All values below are estimates from a machine-learned model of what the named method would give, not calculations or measurements. Some random noise has been added.

The segregation energy per atom (most stable interface position minus a position inside the semiconductor) obtained with estimated DFT (r2SCAN) for an interstitial N atom at the interface that Si(100) forms with PtSn2 (remark: an idealized interface) is about -3.0 eV.
Here the minimum segregation energy (interface minus semiconductor interior, at the most favourable site) for the Pd_i defect at the junction of W and Si(110) (remark: an idealized interface) is given by estimated DFT (r2SCAN) as -1.5 eV.
Q: What is the estimated hybrid DFT (HSE06) E_bind (neutral pair from neutral constituents, isolated defects minus complex) for the Al_i-Cu_Ge complex in quartz-type GeO2? A: 6.58 eV.
With exchange and correlation described by estimated DFT (r2SCAN), the interface segregation energy (lowest-energy interface site minus semiconductor bulk site) for the Ge_Si substitutional defect at the interface that Si(100) forms with WC (remark: an idealized interface) is 0.1 eV.
Checked the estimated r2SCAN+rVV10 separation energy per unit area (after relaxation, impurity kept on the side that minimizes the energy) for RuAl(110) on VC(001) with Mg at 0.33 monolayer coverage where the two meet (remark: this method has passed no lab check, and failed one on pairs that react) and got 1.6 J/m2.
For a system consisting of substitutional Ga on the Si site at the junction of ScPd2Ga (relaxed from COD 1523491) and Si(100) (remark: an idealized interface), the estimated DFT (r2SCAN) interfacial segregation energy is -0.9 eV.
Modelling an interface between Sn0.6Zn0.4O1.6 and Si(100) containing interstitial Ru (remark: an idealized interface; a learned potential made the glass) with estimated DFT (r2SCAN), one finds that the dopant segregation energy (positive if the dopant prefers the semiconductor interior to every interface site) is -0.1 eV.
The estimated DFT (r2SCAN) interfacial segregation energy for one vanadium atom in an interstitial position at the Si(100) face beneath a layer of ZrW2 (remark: an idealized interface) is -1.8 eV.
Next is a layer of Ag(111) on a substrate of Zr-terminated CaZrO3(010) with a sheet density of 1.2e15 C atoms per cm² sandwiched between them (remark: this method failed a lab check: a work of adhesion's change between two substrates), where estimated r2SCAN+rVV10 puts the interfacial work of separation at 0.55 J/m2.
[estimated r2SCAN+rVV10] The interfacial work of separation for Bi(0001) deposited over 0.38 ML of O on Ti2N(111) (remark: this method has passed no lab check, and failed one on pairs that react) is about 0.52 J/m2.
